Approximate values from a learned model for real and hypothetical materials:

| Crystal | Symmetry | System | Functional | Remark | Result |
|---|---|---|---|---|---|
| CaTaSnPN₄ | I-4 | - | ML-DFT-r2SCAN | - | electronic permittivity by r2SCAN 7.8 |
| Fe(110) on Si-ended RuSi(111) (caesium chloride structure) | - | - | ML-r2SCAN+rVV10 | this method failed a lab check | work of separation 3.9 J/m² |
| SnNiP | Pnma | - | ML-r2SCAN, quasi-harmonic to first order | - | mean linear thermal expansion at 300 K by r2SCAN 13 10⁻⁶/K |
| melt-quenched amorphous CaO/Al2O3-doped SiO2 (14.1 mol% CaO and 8.1 mol% Al2O3) | - | - | ML-DFT-HSE06 | a learned potential made the glass | estimated gap with tail states 5.7 eV |
| LiNbO₃ (110) surface | P4mm | - | ML-DFT-r2SCAN | - | ionization potential 7.0 eV |
| Hf₃Nb₃C₂Se | Cmcm | - | ML-DFT-r2SCAN | - | shear modulus 103 GPa |
| TiNb₆Mo₃ | I-42d | - | ML-DFT-r2SCAN | - | bulk modulus 189 GPa |
| La₁₁Zn₄In₃Co₃ | Imm2 | - | ML-DFT-r2SCAN | - | plasma frequency 1.6 eV |
| CsCN7 | P212121 | - | ML-DFT-r2SCAN | - | electronic permittivity 2.5 |
| a-Si₂₀.₁Sc₁₅.₈O₆₄ | - | - | ML-DFT-r2SCAN | a learned potential made the glass | estimated gap with tail states 4.3 eV |
| RhCoSb | P4/nmm | - | ML-DFT-r2SCAN | - | formation energy -0.1 eV/atom |
| Cd3Al2O6 | Cmce | - | ML-DFT-HSE06 | - | formation energy -2.0 eV/atom |
| body-centered cubic W(100)/tetragonal TlInTe₂(110), fit 2 | - | - | ML-r2SCAN+rVV10 with HSE06 band edges | this method failed a lab check | electron barrier 0.0 eV |
| a-Ga₀.₈Nb₀.₂O₁.₇ deposited on GaAs | - | - | ML-r2SCAN with hybrid band edges | a learned potential made the glass; this method failed a lab check | electron barrier 0.6 eV |
| CuGdAuO₄ | Imma | - | ML-DFT-r2SCAN | - | electron effective mass 1.5 m_e |
| Hf₆Ga₇ | R-3m | - | ML-DFT-r2SCAN | - | mean linear thermal expansion at 300 K 10 ppm/K |
| Fe₉CrS₂ | I4/mmm | - | ML-DFT-r2SCAN | - | estimated band gap 0.0 eV |
| Y(0001)/monolayer SnSe contact | - | - | ML-r2SCAN+rVV10 with HSE06 band edges | this method failed a lab check | electron barrier 0.7 eV |
| NLi4In(LiPO3)2 | P63mc | - | ML-r2SCAN+rVV10 | - | hole mass 1.6 m_e |
| tetragonal PbClF(001) grown on rhombohedral GeTe(11-20) | - | - | ML-r2SCAN+rVV10 | this method failed a lab check | work of separation 0.3 J/m² |
| Ba2Sr3Ca2Al3ZnPd2 | R-3m | - | ML-r2SCAN+rVV10 | - | formation energy -0.3 eV/atom |
| NbIr3 | Pm-3m | - | ML-PBEsol+SOC | - | resistivity at 300 K 9 μΩ cm |
| B23C18N23 | Cm | (10-1) surface | ML-DFT-r2SCAN | - | ionization potential 5.0 eV |
| BSCl (210) surface | Pnma | from the bulk band edges | ML-r2SCAN+rVV10 | - | ionization potential 6.9 eV |
| MnRh₄Zn₃ | I4/mmm | - | ML-DFT-r2SCAN | - | bulk modulus 194 GPa |
| Cu(NH₃)₂CO₃ | Cm | - | ML-r2SCAN+U | - | estimated band gap 2.2 eV |
| VMoO₅(OH) | P-1 | - | ML-DFT-r2SCAN | - | estimated band gap 2.5 eV |
| TaN(10-10) (P-6m2)/cubic CaS(100) | - | - | ML-r2SCAN+rVV10 with HSE06 band edges | this method failed a lab check | electron barrier 2.7 eV |
| amorphous Nb46Zr24Al23Si7 oxide | - | - | ML-r2SCAN+rVV10 | a learned potential made the glass | density 4.4 g/cm³ |
| Dy₄CoCu₃ | Pmm2 | - | ML-DFT-r2SCAN | - | formation energy -0.2 eV/atom |
| Fe₄CuP₃O₁₄ | P321 | - | ML-r2SCAN+U | - | electron effective mass 13 m_e |
| cubic NaCl(100)/cubic AlAs(110) interface | - | - | ML-r2SCAN+rVV10 with HSE06 band edges | - | valence offset (film less substrate) -3.6 eV |